compound  symmetry  functional  refractive index at long wavelengths
RbOsF₆  R-3m  ML-r2SCAN shifted to the HSE06 gap  1.553
NaBaYBr6  P-31c  ML-r2SCAN+rVV10 shifted to the HSE06 gap  1.74
Ca₃Al₂(SO₃)₆  R-3c  ML-r2SCAN shifted to the HSE06 gap  1.70
Np₂BiF₈  Imm2  ML-r2SCAN shifted to the HSE06 gap  2.05
MoPtF₆  R-3  ML-r2SCAN shifted to the HSE06 gap  2.00
CsRbCd₂Cl₆  P4/mmm  ML-r2SCAN shifted to the HSE06 gap  1.77
La₃Ti₅Mn₃Co₂Ni₃O₂₄  P-1  ML-r2SCAN+U shifted to the HSE06 gap  2.25
AgAlGeS₄  Pm  ML-r2SCAN+rVV10 shifted to the HSE06 gap  2.27
Zn2Pd3O8  C2/m  ML-r2SCAN shifted to the HSE06 gap  2.67
RbMgHF2  P1  ML-r2SCAN shifted to the HSE06 gap  1.510
Fe₂Se₂O₇  P2₁/c  ML-r2SCAN+U shifted to the HSE06 gap  2.03
In2Cu2ZrSe4S2  I4/mmm  ML-r2SCAN shifted to the HSE06 gap  3.29
Ga₄Br₇  C2/c  ML-r2SCAN+rVV10 shifted to the HSE06 gap  2.06
CaPbTi2O6  Amm2  ML-r2SCAN shifted to the HSE06 gap  2.23
Ba₂Sr₄N₃Cl₃  P-3m1  ML-r2SCAN+rVV10 shifted to the HSE06 gap  2.11
Ag₃Zn₂F₇  I4/mmm  ML-r2SCAN shifted to the HSE06 gap  1.65
BaGaSi4N7  P63mc  ML-r2SCAN shifted to the HSE06 gap  2.11
Rb₈Si₃O₈  C2/m  ML-r2SCAN+U shifted to the HSE06 gap  1.68
Be₁₈Al₁₀Ga₂Sb₉P₁₅  R3m  ML-r2SCAN+rVV10 shifted to the HSE06 gap  3.00
Li₂AlInSeS₃  P-1  ML-r2SCAN+rVV10 shifted to the HSE06 gap  2.14
LiBi3O4At2  Amm2  ML-r2SCAN shifted to the HSE06 gap + spin-orbit coupling  2.75
Ba2Tl2O2Se3  C2/m  ML-r2SCAN shifted to the HSE06 gap + spin-orbit coupling  2.73
Y2PbI2  R-3m  ML-r2SCAN+rVV10 shifted to the HSE06 gap  3.52
BaHo₄Ge₅O₁₇  P2₁/m  ML-r2SCAN shifted to the HSE06 gap  1.78
SrPH  R3m  ML-r2SCAN shifted to the HSE06 gap  2.39
GdLa2SbO7  Cmcm  ML-r2SCAN shifted to the HSE06 gap  1.97
Ag3NbI2F6  C2/m  ML-r2SCAN shifted to the HSE06 gap  1.98
CaMg₁₄VO₁₆  P4/mmm  ML-r2SCAN+U shifted to the HSE06 gap  1.73
Cs₂KCe₃S₆F₃  P1  ML-r2SCAN+rVV10 shifted to the HSE06 gap  2.27
Tl₂CuMnS₄  Fddd  ML-r2SCAN+rVV10 shifted to the HSE06 gap  3.24
CaSn₂S₄  Ama2  ML-r2SCAN+rVV10 shifted to the HSE06 gap  2.65
Rb₄BrF₃  Cmmm  ML-r2SCAN+rVV10 shifted to the HSE06 gap  1.501